Properties predicted by machine learning for possibly hypothetical materials (not first-principles results):

- Mg1 Sr2 Te3 (No. 62): ML-r²SCAN+rVV10, averaged at 300 K ⟨mh*⟩ 0.9 m₀
- Li2B4N5H (Pnma), (103) surface: an ML model of the study of adsorption in HSE06+D4 (starting from r²SCAN+rVV10's structures) HSE06-D4 Ead of S -0.5 eV